Properties predicted by machine learning for materials that may not exist (not simulated directly):

## SrCa$_3$In$_{32}$Ag$_{16}$ in P$\bar{3}$m1, no. 164
ML-r²SCAN results
plasma frequency: 4.27 eV

## Pbcn W2C(101) on P4/mmm TiAlN2(001) [rock salt (100)]
ML-r2SCAN+rVV10 results
remark: this method failed a lab check
work of separation: 3.86 J/m²